Estimates for ideal, clean interfaces

* TmTl(100) (Pm-3m)/Zr3Al3C5(0001) (P63/mmc): ML-r2SCAN+rVV10 work per unit area to separate the interface into two free surfaces 2.7 J m-2